compound; symmetry; case; method; r2SCAN-calculated hydrogen adsorption energy ΔE_H [eV]
BaPd2Ga; Pmmn; (100) surface; ML-r2SCAN; -0.6